Values estimated by a neural network

We ran ML-r²SCAN on the (001) La<sub>3</sub>Ce<sub>14</sub>Ni<sub>7</sub>Ge<sub>23</sub> surface (P2/m) and found that its surface energy σ is 1.1 J/m2.
When the (001) LuBi<sub>2</sub>O<sub>4</sub>I surface (P4/mmm) is calculated with ML-r²SCAN, the surface energy σ is 0.3 J/m2.
We ran ML-r²SCAN on the (0001) HoGa<sub>3</sub> surface (P6<sub>3</sub>/mmc) and found that its surface energy σ is 1.2 J/m2.
We ran ML-r2SCAN+rVV10 on the (110) surface of Cd3ZnTe4 (I-42m) and found that its surface energy σ is 0.4 J/m2.
When the (20-1) Ta<sub>2</sub>VSe<sub>6</sub> surface (C2/m) is calculated with ML-r2SCAN+rVV10, the surface energy σ is 0.2 J/m2.
We ran ML-r²SCAN on the (10-11) KGaSiO<sub>4</sub> surface (P31c) and found that its surface energy σ is 1.1 J/m2.
We ran ML-r²SCAN on the (211) Mo<sub>2</sub>GeP<sub>2</sub> surface (P4/mbm) and found that its surface energy σ is 1.2 J/m2.
When the (30-34) Ti<sub>4</sub>AlBAs<sub>2</sub> surface (P6<sub>3</sub>/mmc) is calculated with ML-r²SCAN, the surface energy σ is 1.7 J/m2.